Output of a DFT surrogate for known or invented materials:

formula, space group, theory, Poisson coefficient
Ti2RhSn, P4/mmm, ML-DFT (r2SCAN), 0.333
In2TeSO, P-42m, ML-r2SCAN+rVV10, 0.313
V₂Pd₉Al, P4/mmm, ML-DFT (r2SCAN), 0.320
Sc₄Ag₃Ga, R3̄m, ML-DFT (r2SCAN), 0.326
PtZnAs, P2₁3, ML-DFT (r2SCAN), 0.401
Ni₄MnPt₅, P4/mmm, ML-DFT (r2SCAN), 0.313
Sr2MgAg, Amm2, ML-DFT (r2SCAN), 0.320
Ti2Nb4Al3Co3, C2/c, ML-DFT (r2SCAN), 0.277
AgZn₂BO₄, I4̄, ML-DFT (r2SCAN), 0.364
CeCoIr₄Pt₂, Cm, ML-r2SCAN+rVV10, 0.322
Zr₃IrZn₂, Cmmm, ML-DFT (r2SCAN), 0.368
Y8Zr3Nb21Ir8, Pm, ML-DFT (r2SCAN), 0.330
Ca₄SiGeS₄O₄, Amm2, ML-DFT (r2SCAN), 0.287
La₂ZrS₅, Pnma, ML-DFT (r2SCAN), 0.285
Y4InSeS2, P63mc, ML-DFT (r2SCAN), 0.260
Na₂Ni(CN)₄·3H₂O, P1̄, ML-r2SCAN+rVV10, 0.323